Approximate values: calculated results with some random noise added.

When In0.125Ga0.875As0.8125P0.1875/GaAs (substrate: GaAs(001)) is treated with approximate HSE06 + SOC, the ΔE_v (In0.125Ga0.875As0.8125P0.1875 relative to GaAs) is about 0.0 eV.
Going by approximate dielectric-dependent hybrid + SOC, the ΔE_c (KNbO3 relative to Sr0.5Pb0.5SnO3) for Sr0.5Pb0.5SnO3/KNbO3 on Sr0.5Pb0.5HfO3(001) (remark: this method failed a lab check: barrier for electrons) should be -0.8 eV.
Here the E_seg (bulk → site) for a-Ti0.33Si0.67/Si interface model 4 with Ga_Si in plane 2 (site 2, 4 Si in the first shell) is given by approximate HSE06 (VASP, unrelaxed, k points: 2) as -0.64 eV.
Within approximate HSE06, the (−/2−) thermodynamic transition level above the valence band edge for Vac_O–Ba_Hf in monoclinic hafnium oxide (#14) comes to 5.3 eV.
The segregation energy E_seg from the Si0.75Ge0.25 interior for S incorporated on Ge or Si sites at the boundary between the Si0.75Ge0.25 layer and the underlying Si(110) (impurity sheet density 1.19×10¹⁴ cm⁻²) (remark: the alloy is an ordered stand-in), according to approximate HSE06, is about 0.01 eV.
In the approximate r²SCAN description of In incorporated on Ge or Si sites at the boundary between the Si0.75Ge0.25 layer and the underlying Si(110) (impurity sheet density 1.19×10¹⁴ cm⁻²) (remark: the alloy is an ordered stand-in), the dopant energy on the Si sublattice deep inside Si0.75Ge0.25, relative to the primary interface site is about 0.0 eV.
Turning to the largely disordered Ir3Lu/a-Al2O3 interface, with 7 interfacial O atoms per nm² (remark: a learned potential made the glass), the approximate r²SCAN unrelaxed work of adhesion amounts to 4.36 J/m2.
If approximate HSE06 is used for Y_Al–Hf_Al in wurtzite aluminum nitride, the resulting binding energy for neutral pair from neutral constituents (positive if bound) is about -0.1 eV.
